## Hf4NaP7SbU2Zr2 (I4/mmm)
ML-r²SCAN results
real part of the dielectric function at 633 nm: 4